Calculated results with some random noise added

| Crystal | Space group | Case | Functional | Remark | Result |
|---|---|---|---|---|---|
| InGaAs2 | P-4m2 | interstitial iron diffusion, ordered zinc-blende, charge +1, unpaired electrons: 3 | approximate r2SCAN | The search reached its limit of time before it had tried every likely hop, so a lower path is likelier than usual | migration barrier (within the (0 0 1) plane) 0.75 eV |
| LiTaO3 | - | interstitial Fe atoms [+3], rhombohedral, unpaired electrons: 5 | approximate r2SCAN | If the spin changes on the way, to 3 unpaired electrons, the barrier in r2SCAN could be as low as 2.51 eV | migration barrier (in all three dimensions) 2.36 eV |
| GaAs | F-43m | Ni_i(0), zinc-blende | approximate r2SCAN | - | energy barrier for diffusion (excluding formation) (in all three dimensions) 0.06 eV |
| NiSi | Pnma | arsenic hopping via vacancies, orthorhombic, on Si's site, paired with a vacancy of Si | approximate r2SCAN | - | migration barrier (along [0 1 0]) 1.82 eV |
| CaF2 | Fm-3m | migration of interstitial Sb, fluorite-type, charge -1 | approximate r2SCAN | The lowest form's or the saddle's largest moves, in the smaller cell and then in HSE06, add up to over 0.8 Å, so HSE06's value is less sure | activation energy for migration (in all three dimensions) 0.37 eV |
| Al2O3 | R-3c | Cr_int [+3], corundum, unpaired electrons: 3 | approximate r2SCAN | 1 of the search's elastic bands or relaxations gave no result, which could hide a lower path | kinetic barrier to long-range diffusion (along [0 0 1]) 3.13 eV |
| ZrO2 | P42/nmc | Li on interstitial sites with charge +1, tetragonal | approximate r2SCAN | The r2SCAN search in the smaller supercell gave a path whose top lies 1.9 eV above this path's highest saddle in that same cell; r2SCAN's barrier changed by +1.64 eV from the smaller supercell to the larger, so it may not be converged in the cell's size; With this defect the whole of the smaller supercell can distort from the tetragonal structure, and fall in r2SCAN by 0.6 eV | hopping barrier for long-range diffusion (in all three dimensions) 1.79 eV |
| C | - | interstitial Zr [0], diamond-cubic | approximate r2SCAN | r2SCAN's barrier changed by +0.37 eV from the smaller supercell to the larger, so it may not be converged in the cell's size | energy barrier for diffusion (excluding formation) (in all three dimensions) 3.3 eV |